Estimates from a network trained on simulations for known or invented materials (not simulated directly).

## amorphous TiGaGeAs (atomic ratio Ti:Ga:Ge:As = 16:6:22:56)
ML-r2SCAN+D3 results
remark: a learned potential made the glass
formation energy: -0.56 eV per atom

## a-ZrO2 covered by AgPt, with 7 O/nm² at the interface
ML-r2SCAN results
remark: a learned potential made the glass; this method failed a lab check
WF_eff: 6.04 eV

## amorphous Nb–Si–Ti–O (17.6 at.% Nb, 10.3 at.% Si, 2.4 at.% Ti and 69.6 at.% O)
ML-r2SCAN+rVV10 results
remark: a learned potential made the glass
material density: 3.48 g/cm³

## Ti (P63/mmc), dilute Au solute
ML-r2SCAN results
heat of solution with respect to the pure elemental solute: -0.86 eV

## C7H6ClNO3S (P21/c)
ML-HSE06 results
estimated energy band gap: 4.43 eV

## Er2CoSiIr2 (C2/c)
ML-r2SCAN results
formation energy from the elements: -0.91 eV per atom

## Ta3WIr4 (Pmmm), Ta and W on each other's sites, charge: 0
ML-r2SCAN results
ΔE for site exchange of a nearby atom pair: -0.16 eV

## NaCl(001) (rock salt structure) with an AgMg(110) overlayer
ML-r2SCAN+rVV10 results
remark: this method failed a lab check
ideal work of separation (W_sep): 0.28 J/m2

## tetragonal GeO2(110) contacted by IrO2(100)
ML-r2SCAN+rVV10 with HSE06 band edges results
remark: this method failed a lab check
φBn: 0.95 eV

## Os4IrLaCa6O20 (P-1)
ML-r2SCAN+rVV10, quasi-harmonic to first order results
r²SCAN orientation-averaged coefficient of linear thermal expansion at 300 K: 6.6 ×10⁻⁶ K⁻¹

## Cmce BaSiN2(010) on Immm Rb2PtS2(001)
ML-r2SCAN+rVV10 results
remark: this method failed a lab check
separation work: 0.73 J/m2

## GaNi3Y2Si4 (P-3m1)
ML-r2SCAN results
estimated energy band gap: 0.00 eV